Estimated by a model fitted to DFT

{"compound": "Sc(0001) on PdSi(011) (MnP structure)", "method": "surrogate r2SCAN+rVV10", "remark": "this method has passed no lab check, and failed one on pairs that react", "work of separation W_sep [J/m²]": 3.85}
{"compound": "Nb(110) on SiO2(100) (rutile structure)", "method": "surrogate r2SCAN+rVV10", "remark": "this method failed a lab check: a work of adhesion's change between two substrates", "work of separation W_sep [J/m²]": 1.26}
{"compound": "Pm-3m Ni3Si(100) on Fd-3m Ge(100)", "method": "surrogate r2SCAN+rVV10", "remark": "this method failed a lab check: work of separation", "work of separation W_sep [J/m²]": 3.1}
{"compound": "tetragonal TiGa3(001) on a TaN(10-11) (P-62m) substrate", "method": "surrogate r2SCAN+rVV10", "work of separation W_sep [J/m²]": 3.25}